According to ML-r2SCAN meta-GGA, Y5MgAl4 [P4/mmm] has a shear modulus of 35 GPa.